Learned estimates of DFT results for real and hypothetical materials (not first-principles results).

[ML-r2SCAN+rVV10] monolayer WSSe (Se side down) on Td-WTe2: unrelaxed work of separation W_sep = 0.3 J/m2
[ML-r2SCAN+rVV10] single-layer TiS₃ contacted by Al(100): unrelaxed work of separation W_sep = 2.4 J/m2
[ML-r2SCAN+rVV10] single-layer MoSSe (S side down) contacted by VTe₂: unrelaxed work of separation W_sep = 0.3 J/m2
[ML-r2SCAN+rVV10] single-layer WS₂ contacted by Ca₂N: unrelaxed work of separation W_sep = 1.4 J/m2
[ML-r2SCAN+rVV10] single-layer PtSe₂ contacted by NbN(100): unrelaxed work of separation W_sep = 1.5 J/m2
[ML-r2SCAN+rVV10] single-layer ZrS₂ contacted by NbSe₂: unrelaxed work of separation W_sep = 0.3 J/m2
[ML-r2SCAN+rVV10] single-layer ZrSe₂ contacted by Ag(111): unrelaxed work of separation W_sep = 0.8 J/m2
[ML-r2SCAN+rVV10] monolayer α-In2Se3 (octahedral In down) on In(001): unrelaxed work of separation W_sep = 0.5 J/m2
[ML-r2SCAN+rVV10] monolayer PbI2 on Sb(0001): unrelaxed work of separation W_sep = 0.2 J/m2
[ML-r2SCAN+rVV10] single-layer WS₂ contacted by IrTe₂: unrelaxed work of separation W_sep = 0.3 J/m2
[ML-r2SCAN+rVV10] single-layer h-BN contacted by Sc(10-10): unrelaxed work of separation W_sep = 1.2 J/m2
[ML-r2SCAN+rVV10] single-layer arsenene contacted by Pb(100): unrelaxed work of separation W_sep = 0.4 J/m2
[ML-r2SCAN+rVV10] single-layer ZrS₂ contacted by 1T-TaS₂: unrelaxed work of separation W_sep = 0.3 J/m2
[ML-r2SCAN+rVV10] single-layer TiS₃ contacted by Pt₃Sn(111): unrelaxed work of separation W_sep = 1.1 J/m2
[ML-r2SCAN+rVV10] single-layer BiOBr contacted by VSe₂: unrelaxed work of separation W_sep = 0.2 J/m2
[ML-r2SCAN+rVV10] single-layer PtTe₂ contacted by Pt(100): unrelaxed work of separation W_sep = 2.1 J/m2